Provenance: each value below was estimated by a machine-learned model emulating the named method, and none was calculated or measured. Some random noise has been added.

Next is the complex formed when Ti at an interstitial site joins a monovacancy with three As substituted in its first shell in diamond cubic Si (Fd-3m), where surrogate DFT-HSE06 puts the attachment energy (one extra neutral interstitial joining a neutral cluster, positive if bound) at 2.21 eV.
Property: pair binding energy (energy released on pairing) for neutral defects; system: the complex formed by a Li substitutional and a C substitutional in diamond-cubic Ge (Fd-3m, cubic); surrogate DFT-HSE06 value: 1.12 eV.
For Si containing the Mo_i defect attached to a cluster of three Ge substituted next to a vacancy, the surrogate DFT-HSE06 incremental binding energy (separate cluster and interstitial minus the combined complex, all neutral) is about 2.6 eV.
Evaluating the association energy for neutral pair from neutral constituents (positive = bound) for Mg on Ge's site next to interstitial O in diamond-cubic Ge (Fd-3m) with surrogate DFT-HSE06 gives 1.12 eV.
Property: binding energy (neutral defects, > 0 is attractive); system: the Zn_{i}–Sr_{Si} pair in zinc-blende Si0.5Ge0.5 (F-43m, modeled as an ordered alloy); surrogate DFT-HSE06 value: 2.66 eV.
Note that the surrogate DFT-r2SCAN bulk-to-interface segregation energy for N on a host lattice site located at the Si(110)/Be boundary (remark: an idealized interface) is -2.6 eV.
With exchange and correlation described by surrogate DFT-HSE06, the binding energy (positive if they attract) (between neutral defects) for a F substitutional on O next to a Si substitutional on Ga in beta-gallia is about 0.00 eV.
Note on the interface between Bi(0001) and Mo-terminated rhombohedral MoB2-structured MoB2(0001) containing Cr at 1.43 monolayer coverage (remark: this method has passed no lab check, and failed one on pairs that react): work of separation (relaxed separated slabs minus the joined interface, per unit area, with the impurity on its preferred side) with surrogate r2SCAN+rVV10 is 2.78 J/m².
The best-site segregation energy (interface minus semiconductor interior) for substitutional Sn at the interface that Ge(110) forms with YSi (remark: an idealized interface), according to surrogate DFT-r2SCAN, is -0.3 eV.
For a system consisting of the complex formed when an extra Nb atom between lattice sites joins a cluster of four Sn substituted next to a vacancy in diamond cubic Si (Fd-3m) (remark: all defects neutral), the surrogate DFT-HSE06 interstitial-to-cluster binding energy is about 1.6 eV.
Estimated relaxed work of separation for Sn(100) on W5Si3-structured Mo5Si3(101) with Cl at 1.17 monolayer coverage where the two meet (remark: this method has passed no lab check, and failed one on pairs that react) (surrogate r2SCAN+rVV10): 1.09 J/m².
With exchange and correlation described by surrogate DFT-r2SCAN, the relaxed adhesion energy (work per area to split the interface, minimized over which surface keeps the impurity) for a film of Sn(100) on ZrO2(210) (polar orthorhombic hafnia type) with H at 7.8 atoms per nm² at the interface (remark: not checked against measurements) is 0.35 J/m².
In this work, the binding energy Eb for neutral pair from neutral constituents (positive if bound) for a complex of niobium at the germanium position and antimony at the silicon position in zinc-blende SiGe (#216, long-range-ordered alloy) at the surrogate DFT-HSE06 level is 1.2 eV.
